Compound & Method & Remark & Predicted Tauc optical gap [eV] \\
\hline
melt-quenched amorphous Zn$_{0.42}$Ge$_{0.3}$Ga$_{0.15}$W$_{0.13}$O$_{1.64}$ & ML-r²SCAN with HSE06's shift & a learned potential made the glass; this method failed a lab check & 3.96 \\
melt-quenched amorphous Ga$_{0.45}$Ta$_{0.31}$Hf$_{0.24}$O$_{1.93}$ & ML-r²SCAN with HSE06's shift & a learned potential made the glass; this method failed a lab check & 4.89 \\
melt-quenched amorphous Ti$_{0.68}$Si$_{0.2}$K$_{0.12}$O$_{1.82}$ & ML-r²SCAN with HSE06's shift & a learned potential made the glass; this method failed a lab check & 4.23 \\
amorphous Mg73Hf17Zr10 oxide & ML-r²SCAN with HSE06's shift & a learned potential made the glass; this method failed a lab check & 5.21 \\
amorphous Ge22Ag12Te40Si26 & ML-r²SCAN with HSE06's shift & a learned potential made the glass; this method failed a lab check & 0.43 \\
melt-quenched amorphous Ga$_{0.61}$Ti$_{0.29}$Se$_{0.1}$ & ML-r²SCAN with HSE06's shift & a learned potential made the glass; this method failed a lab check & 2.26 \\
amorphous Nb80Ni20 oxide & ML-r²SCAN with HSE06's shift & a learned potential made the glass; this method failed a lab check & 4.09 \\
melt-quenched amorphous As$_{0.54}$Te$_{0.35}$Sb$_{0.11}$ & ML-r²SCAN with HSE06's shift & a learned potential made the glass; this method failed a lab check & 0.61 \\
melt-quenched amorphous TiGeO$_{x}$ (Ti:Ge = 79:21) & ML-r²SCAN with HSE06's shift & a learned potential made the glass; this method failed a lab check & 4.12 \\
melt-quenched amorphous Hf$_{0.47}$Si$_{0.34}$B$_{0.19}$O$_{1.9}$ & ML-r²SCAN with HSE06's shift & a learned potential made the glass; this method failed a lab check & 5.95 \\
amorphous Y44Hf30La26 oxide & ML-r²SCAN with HSE06's shift & a learned potential made the glass; this method failed a lab check & 5.37 \\
amorphous Te52Si48 oxide & ML-r²SCAN with HSE06's shift & a learned potential made the glass; this method failed a lab check & 3.77 \\
amorphous Zr68Ni32 oxide & ML-r²SCAN with HSE06's shift & a learned potential made the glass; this method failed a lab check & 4.70 \\
AlZrYBaO$_{x}$ glass (Al:Zr:Y:Ba = 54:25:14:7) & ML-r²SCAN with HSE06's shift & a learned potential made the glass; this method failed a lab check & 5.55 \\
melt-quenched amorphous Sn$_{0.61}$Ge$_{0.23}$W$_{0.12}$Al$_{0.04}$O$_{2.1}$ & ML-r²SCAN with HSE06's shift & a learned potential made the glass; this method failed a lab check & 3.23 \\
HfBAlLaO$_{x}$ glass (Hf:B:Al:La = 45:34:13:8) & ML-r²SCAN with HSE06's shift & a learned potential made the glass; this method failed a lab check & 5.91 \\